In place of calculations or measurements, all entries below give a machine-learned model's estimate of what the named method would yield. Some random noise has been added.

ML-predicted HSE06 puts the pairing energy (isolated neutral defects minus neutral pair, positive if bound) for one vanadium atom in an interstitial position immediately neighbouring interstitial C in germanium at about 2.54 eV.
If you need the neutral binding energy (referenced to the two isolated neutral defects, positive if pairing is favoured) for a complex of interstitial Ni and substitutional C on the Ge site at nearest-neighbour separation in SiGe, ordered as zinc blende (the real alloy is random), ML-predicted HSE06 gives 0.2 eV.
With ML-predicted HSE06, the association energy (energy released on pairing, with all species neutral) for a pair of adjacent defects in Si (Fd-3m) comprising Al on a host lattice site and the Bi-on-Si substitution is 2.1 eV.
The short answer is that the ML-predicted HSE06 interstitial trapping energy for a single Ag interstitial bound to the dopant-decorated vacancy C4V in Ge (remark: all defects neutral) is about 3.7 eV.
For the pair dissociation energy (energy needed to split the neutral pair into isolated neutral defects) of Ru occupying one Si site and As substituting for Si in adjacent positions in the SiGe lattice, ML-predicted HSE06 yields about 1.4 eV.
The ML-predicted HSE06 number for the trapping energy (energy released when the neutral cluster binds one more neutral interstitial) of the Fe interstitial trapped by the dopant-decorated vacancy Sb2V in silicon is 3.2 eV.
Using ML-predicted HSE06, we find that the vacancy-dopant cluster binding energy (amount by which the neutral cluster lies below all its isolated neutral parts) for the dopant-decorated vacancy GaSb3V in germanium is 5.11 eV.
With exchange and correlation described by ML-predicted HSE06, the pair binding energy (neutral charge states, negative if unbound) for the first-neighbour pair formed by a single Ta interstitial and a single Nb interstitial in Ge (Fd-3m) is about 2.5 eV.
The ML-predicted HSE06 data give the pair stabilization energy (energy saved by combining two neutral defects into a neutral complex) for the Ru_i defect immediately neighbouring interstitial Pt in SiGe (F-43m) as about 0.9 eV.
The ML-predicted HSE06 value of the pair stabilization energy (energy saved by combining two neutral defects into a neutral complex) for a complex of one Ba atom in place of a host Si atom and Re occupying one Si site at nearest-neighbour separation in SiGe, ordered as zinc blende (the real alloy is random) is 1.0 eV.
For the complex formed when one F atom in an interstitial position joins a monovacancy with two As substituted in its first shell in silicon, the ML-predicted HSE06 incremental binding energy (separate cluster and interstitial minus the combined complex, all neutral) is 2.3 eV.
Question: For Zn substituting for Ge immediately neighbouring substitutional Cr on the Ge site in SiGe (F-43m), what is the defect binding energy (pair and separate parts all uncharged, positive means bound) in ML-predicted HSE06? Answer: 0.6 eV.
With ML-predicted HSE06, the attachment energy (one extra neutral interstitial joining a neutral cluster, positive if bound) for the Ti_i defect held at a vacant site bordered by one Sn in substitutional positions in Ge (Fd-3m) is 2.64 eV.
We report the ML-predicted HSE06 neutral-pair binding energy for B at a site normally held by Ge with interstitial Pt as its nearest neighbour in Ge as 0.9 eV.
Next is the complex formed when one F atom in an interstitial position joins a monovacancy with four S substituted in its first shell in silicon, where ML-predicted HSE06 puts the sequential binding energy (energy with which the preformed neutral cluster holds one further neutral interstitial) at 1.7 eV.
The predicted interstitial binding energy (relative to the existing neutral cluster and a distant neutral interstitial, positive if bound) for O at an interstitial site trapped by a dopant-vacancy complex of composition N3V in Ge, using ML-predicted HSE06, is about 1.2 eV.
Estimated complex binding energy (sum of the two neutral formation energies minus that of the neutral pair) for germanium with an interstitial H atom sitting right next to Mn on a host lattice site (ML-predicted HSE06): 1.9 eV.
